Rough figures, taken from calculations and perturbed at random

monoclinic HfO2, Sr_Hf-Cu_i complex
functional: approximate HSE06
remark: the host may rearrange around Sr_Hf(0)
binding energy of the +2 complex: 0.26 eV

hexagonal GaN, nearest-neighbour configuration of Ca occupying one Ga site and Fe on the Ga sublattice
functional: approximate HSE06
0/-1 charge-state transition energy above the VBM: 0.63 eV

β-Ga2O3 [C2/m], Li_Ga-N_O pair
functional: approximate HSE06
binding energy for Li_Ga(0) + N_O(+1) → Li_Ga–N_O(+1): 2.6 eV

diamond cubic Si, nearest-neighbor pair of substitutional Pt on the Si sublattice and B substituting for Si
functional: approximate HSE06
binding energy for B_Si(-1) + Pt_Si(+1) → B_Si–Pt_Si(0): 0.37 eV

wurtzite ZnO, Mg substituting for Zn in the first coordination shell of a vacant O site
functional: approximate HSE06
binding energy (attraction positive) for Mg_Zn(0) + v_O(0) → Mg_Zn–v_O(0): -0.95 eV

HfZrO4 [Pc], 1NN complex of La on the Zr sublattice with Si on the Hf sublattice, an ordered alloy
functional: approximate HSE06
remark: the host may rearrange around La_Zr–Si_Hf(+2); the host may rearrange around La_Zr(+1)
binding energy (positive if they attract) (La_Zr(+1) + Si_Hf(+1) → La_Zr–Si_Hf(+2)): 1.16 eV

alpha-Al2O3 [R-3c], Ca on the Al sublattice adjacent to Zr on the Al sublattice
functional: approximate HSE06
binding energy (positive if they attract) (Ca_Al(-1) + Zr_Al(0) → Ca_Al–Zr_Al(-1)): 0.28 eV

bixbyite Y2O3, nearest-neighbor pair of the O vacancy and Si substituting for Y
functional: approximate HSE06
transition level above valence band (-1/-3): 5.44 eV

wurtzite AlN, Mg on Al's site next to interstitial H
functional: approximate HSE06
neutral binding energy: 4.63 eV

3C-SiC, vacancy of C next to interstitial H
functional: approximate HSE06
remark: the atom fills the vacancy
depth of the +3/+1 level below the CBM: 1.88 eV